Surrogate-model predictions

tetragonal Sn(110) on a cubic LaSb(100) substrate
functional: estimated r2SCAN+rVV10
work of separation: 0.99 J/m²

fcc Pt(111) on a cubic Mo3Ga(100) substrate
functional: estimated r2SCAN+rVV10
work of separation: 5.04 J/m²

MAX-phase Zr2InN(0001) on a trigonal PtSe2(0001) substrate
functional: estimated r2SCAN+rVV10
work of separation: 2.47 J/m²

hexagonal Hf(0001) on a tetragonal Ba2ZnN2(001) substrate
functional: estimated r2SCAN+rVV10
remark: this method failed a lab check: work of separation
work of separation: 1.53 J/m²

Fd-3m LuRh2(110) on Fm-3m CaF2(110)
functional: estimated r2SCAN+rVV10
remark: this method failed a lab check: work of separation
work of separation: 1.08 J/m²

rhombohedral LiPb(11-20) on a bcc Cs(110) substrate
functional: estimated r2SCAN+rVV10
work of separation: 0.54 J/m²

P63mc CdS(11-20) on I4/mcm KInTe2(110)
functional: estimated r2SCAN+rVV10
work of separation: 0.41 J/m²

NaCl-type NaH(100) on a monoclinic Cu2SiSe3(010) substrate
functional: estimated r2SCAN+rVV10
work of separation: 0.38 J/m²

tetragonal W5Si3(110) on a hexagonal LaZn5(0001) substrate
functional: estimated r2SCAN+rVV10
work of separation: 3.46 J/m²

tetragonal Ba2ZrO4(001) on an orthorhombic SrZrO3(010) substrate
functional: estimated r2SCAN+rVV10
work of separation: 2.58 J/m²

cubic YSb(100) on an orthorhombic Y4C5(010) substrate
functional: estimated r2SCAN+rVV10
work of separation: 1.52 J/m²

C2/m Nb6C5(110) on I4/mcm CuAl2(110)
functional: estimated r2SCAN+rVV10
work of separation: 3.1 J/m²